Machine-learning estimates for known or invented materials.

With ML-HSE06 with spin–orbit coupling, we obtain for the Ge0.6875Si0.3125–GaP0.75As0.25 heterointerface, pseudomorphic on Ge(110) (remark: this method failed a lab check) a conduction band offset (GaAs0.25P0.75 relative to Si0.3125Ge0.6875) of 0.23 eV.
Calculations on In0.1875Al0.3125Ga0.5P/Al0.375Ga0.625P0.6875Sb0.3125 on GaAs0.1875P0.8125(110) with ML-HSE06 with spin–orbit coupling (remark: this method failed a lab check) yield a conduction band offset (Al0.375Ga0.625P0.6875Sb0.3125 relative to In0.1875Al0.3125Ga0.5P) of -0.20 eV.